According to ML-r²SCAN, Ca2Rh4CuSb3 [P-4m2] has a density of 7.71 g/cm³.

At the ML-r²SCAN with HSE06 band edges level, a zirconium-on-thulium substitution (ZrTm) in KTmO2 [R-3m, no. 166] (remark: further charges may be stable; 4f levels left out) shows a transition level below conduction band (+1/0) of 0.61 eV.

At the ML-r²SCAN level, YCo2O10 [Fmmm, no. 69] shows an elastic constant (C11) of 142 GPa.

According to ML-r²SCAN+rVV10, δ-TaNi3 (010) with a hexagonal SrAg5 (10-10) overlayer has a contact potential of -0.82 eV.

According to ML-r²SCAN+U, YZr2O5 [Pbcn, no. 60] (at 300 K) has a lattice thermal conductivity (c) of 4.5 W/(m K).

According to ML-r²SCAN, Sc2ZnFe8Pd [F-43m, no. 216] has a mean interband ε2 from 800 to 2500 nm of 49.6.

According to ML-r²SCAN, Al21Ga8Co3P32 [P2, no. 3] (at 300 K) has a lattice thermal conductivity in 100 nm grains of 8.9 W/(m K).

According to ML-HSE06, the (100) surface of Bi2Tl2Ga2O9 [Pbam] (from the bulk band edges) has an electron affinity of 3.41 eV.

At the ML-r²SCAN + SOC level, BaCa4Ce2N6 [P21/c] shows a valence spin splitting coefficient α of 0.0000 eV Å.

At the ML-r²SCAN level, Ta3Cr3Te [Fd-3m, no. 227] shows a size of the spin polarisation at Fermi level of 6.6 %.

At the ML-r²SCAN level, NiPdSn2 [P-3m1] shows a bulk over shear modulus of 2.66.

According to ML-r²SCAN, SrOs2Mg9 [P6/mmm] has a vibrational free energy (600 K) of -146 meV/atom.

At the ML-r²SCAN level, Ni2BiS3 [Cc] shows a widest phonon gap of 27 cm-1.

At the ML-r²SCAN shifted to the HSE06 gap + SOC level, UO2(SO4) [P21/c] shows a predicted onset above band gap of 0.048 eV.

At the ML-r²SCAN level, ZrReSi [P-62m] shows an interband ε2 (1.5 eV) of 17.2.

At the ML-r²SCAN level, Pb3SiO5 [P-43m, no. 215] shows an electron polaron binding of 103 meV.